Formula	Symmetry	Functional	Figure of merit ρ<sub>0λ</sub> [×10⁻¹⁶ Ω m²]
Ba2CaPt3	Cmmm	ML-r²SCAN	43.8